Rough figures, taken from calculations and perturbed at random.

For a system consisting of the gallium dopant replacing germanium at site 3 of atomic plane 5 (coordinated by 1 Ge and 3 Si) at the interface between Si0.5Ge0.5 and amorphous Ti0.50(Si,Ge)0.50, sample 13, the approximate HSE06+SOC segregation energy from the bulk is about -0.4 eV.
With approximate r2SCAN (Ansatz, on VASP's structure), the shift of the electron barrier for Ga substituting for Si in atomic layer 1 of the interface between amorphous Ti0.50Si0.50 and Si (site 3, coordinated by 2 Ti and 3 Si, sample 15) is 0.04 eV.
For the metastable transition level below conduction band (-2/-3) of an oxygen–oxygen defect pair (O_i–O_i) in A-type La2O3, approximate HSE06 hybrid DFT yields 3.3 eV.
The approximate r2SCAN meta-GGA number for the solute-vacancy binding energy (positive if they attract) of vacancy-mediated nickel diffusion on the ruthenium sublattice in Ru (P6_3/mmc, hcp) is 0.10 eV.
Here the electron barrier for the In2AsP(110)–La4Rh3 interface (remark: this method failed its lab check) is given by approximate r2SCAN with HSE06 band edges as about 0.07 eV.
The entry for S on N's site next to a vacancy of N in wurtzite AlN (P63mc) records the approximate PBE0 binding energy (positive if they attract) (S_N(+1) + v_N(-1) → S_N–v_N(0)) as about 1.42 eV.
The approximate PBE0 prediction for the binding energy (positive if they attract) (Ge_Al(-1) + Zn_Al(-1) → Ge_Al–Zn_Al(-2)) of a germanium–zinc defect pair (Ge_Al–Zn_Al) in α-Al2O3 (R-3c) is about -0.20 eV.
We report the approximate HSE06 hybrid DFT transition level above valence band (+2/+1) for As on N's site next to C on N's site in wurtzite GaN (P63mc) as 0.53 eV.
In the case of the Co Σ5(100) twist GB with interstitial F at site 3 and with N and B substituted at the loose and tight sites respectively, the segregation energy per defect from approximate r2SCAN meta-GGA is about -1.37 eV.
The conduction offset (film less substrate) obtained with approximate r2SCAN+rVV10 with HSE06 band edges for monoclinic LaVO4(001)/monoclinic PbTi3O7(001) is -0.87 eV.
Approximate r2SCAN meta-GGA predicts the energy relative to the main interface site (in place of Si, in the first atomic layer of Si) for Si0.75Ge0.25 on (001) Si with Ga substitution for either Ge or Si at the interface (1.69×10¹⁴ cm⁻²) (remark: the alloy is an ordered stand-in) to be 0.08 eV.
Question: For migration of the nitrogen interstitial in WSe2 (P6_3/mmc, bulk 2H, neutral, unpaired electrons: 1), what is the migration barrier (within the (0 0 1) plane) in approximate HSE06 hybrid DFT? Answer: 2.11 eV.
If approximate r2SCAN (VASP, relaxed) is used for sulfur incorporated interstitially in an amorphous Ti0.50Si0.50 film contacting Si (site 1 of sample 23, with 2 titanium and 3 silicon neighbors), the resulting segregation energy from the bulk is -3.6 eV.
Entry for the Ge/Si(110) heterostructure with an interfacial Ge or Si atom replaced by Mg (0.8×10¹⁴ cm⁻²): approximate r2SCAN meta-GGA segregation energy (from the interior of Ge) = 0.03 eV.
For the activation energy of diffusion of vacancy-mediated indium diffusion on the platinum sublattice in Pt (Fm-3m, fcc), approximate r2SCAN meta-GGA yields 1.70 eV.
In approximate r2SCAN meta-GGA, the segregation energy at the deepest site associated with Ru solute in Al at 750 K is about -0.44 eV.
The approximate PBE0 functional places the transition level above valence band (0/-2) for a lanthanum–yttrium defect pair (La_Hf–Y_Hf) in m-HfO2 (remark: the host may rearrange around La_Hf–Y_Hf(0)) at 1.3 eV.
